| formula | symmetry | method | estimated band gap [eV] |
|---|---|---|---|
| C10H24Cl3CuSe | P-1 | ML-r²SCAN+rVV10 | 3.07 |